Formula	Symmetry	Case	Functional	Remark	Result
LaGaO3	Pnma	F on O's site, in the growth that favours it most	ML-r2SCAN with HSE06 band edges	further charges may be stable	formation energy with Fermi level in mid gap 0.1 eV
PbSn0.5Ti0.5O3/LaScO3 on PbSn0.5Ti0.5O3(001)	-	-	an ML model of a dielectric-dependent hybrid+SOC	this method failed a lab check	electron barrier from the first layer into the second 2.2 eV
amorphous Hf2Tb2O7 on 4H-SiC	-	-	ML-r2SCAN with hybrid band edges	a learned potential made the glass; this method failed a lab check; 4f levels left out	electron barrier 0.4 eV
trigonal BiB3S6	P-31c	(30-31) facet	ML-r2SCAN	-	ionization potential 6.2 eV
glassy SiO2-La2O3-HfO2 (molar ratio 71.3:14.9:13.8)	-	-	ML-r2SCAN with HSE06's shift	a learned potential made the glass; this method failed a lab check	predicted Tauc gap 6.4 eV
GeTe2	P21/c	interstitial Te	ML-HSE06	further charges may be stable	transition level above valence band (+1/0) 0.3 eV
glassy La2O3-Sc2O3-HfO2 (molar ratio 34.1:28.5:37.4)	-	-	ML-r2SCAN	a learned potential made the glass	static dielectric constant 23
HfGeS4 (2L)	-	-	ML-r2SCAN+rVV10	this method failed a lab check	work of separation 0.28 J/m²